Estimates, from a fitted model

Each compound, then its ML-estimated index of refraction
Sm2S2IBr: 2.27
Cs9CrPd3Br18: 1.81
BaBi2Si2O8: 1.99
CsInSi2O6: 1.68
Mg0.65Ni0.35O: 1.91
K2Sr2Te3O12: 1.79
MnHfSi2O7: 1.78
Co0.7Mn0.3Al2O4: 1.84
Ca(VF6)F: 1.49
K6CsFePrCl12: 1.59
Zn0.029Hf0.0276V0.0015Ga0.942N: 2.35
KTm(MoO4)2: 1.89
N2H12BaBr4O2: 1.67
BaZn(SiO3)2: 1.71
NaB0.95N0.05C4O8 [Cmcm]: 1.55
CsGd(TeO4)2: 1.85